| crystal | symmetry | system | functional | remark | result |
|---|---|---|---|---|---|
| GaSb with an a-Al0.9Ba0.1O1.45 overlayer | - | - | ML-r2SCAN with hybrid band edges | a learned potential made the glass; this method failed a lab check | conduction band offset (Al0.9Ba0.1O1.45 relative to GaSb) 2.37 eV |
| W2NbTe2 | I4/mmm | (001) surface | an ML model of the study of adsorption in HSE06 (starting from r2SCAN's structures) | - | H adsorption energy (HSE06) 0.45 eV |